Estimates from a network trained on simulations for known or invented materials

When orthorhombic Nb8Fe4W9 (Fddd) is calculated with ML-r²SCAN, quasi-harmonic to first order, the average linear CTE at 300 K (r2SCAN) is 5.7 10⁻⁶/K.
When YbAl2V3Sn9 (P-6m2) is calculated with ML-r²SCAN, the αV/3 at 300 K is 14.8 10⁻⁶/K.
When K12OS5 (P-62m) is calculated with ML-r²SCAN, the αV/3 at 300 K is 27.1 10⁻⁶/K.
When cubic Th3SbAs3 (P2_13) is calculated with ML-r²SCAN+rVV10, quasi-harmonic to first order, the average linear CTE at 300 K (r2SCAN) is 8.9 10⁻⁶/K.
When monoclinic CaBiO3 (P2_1/c) is calculated with ML-r²SCAN, quasi-harmonic to first order, the average linear CTE at 300 K (r2SCAN) is 10.5 10⁻⁶/K.
We ran ML-r²SCAN, quasi-harmonic to first order on monoclinic CsAlSb4F16 (Cc) and found that its average linear CTE at 300 K (r2SCAN) is 25.2 10⁻⁶/K.
When monoclinic Ni3Hf2O7 (Cm) is calculated with ML-r²SCAN, quasi-harmonic to first order, the average linear CTE at 300 K (r2SCAN) is 6.4 10⁻⁶/K.
When Ge3C3Sb2 (P3m1) is calculated with ML-r²SCAN, quasi-harmonic to first order, the average linear CTE at 300 K (r2SCAN) is 5.9 10⁻⁶/K.
When hexagonal Hf2CAs (P6_3/mmc) is calculated with ML-r²SCAN, the αV/3 at 300 K is 7.2 10⁻⁶/K.
When monoclinic Cs2AgVO4 (P2_1/c) is calculated with ML-r²SCAN+rVV10, quasi-harmonic to first order, the average linear CTE at 300 K (r2SCAN) is 19.5 10⁻⁶/K.
We ran ML-r²SCAN, quasi-harmonic to first order on cubic In3YO6 (Ia-3) and found that its average linear CTE at 300 K (r2SCAN) is 6.4 10⁻⁶/K.
We ran ML-r²SCAN on orthorhombic Ti2MnNi3Sb3 (Imm2) and found that its αV/3 at 300 K is 9.7 10⁻⁶/K.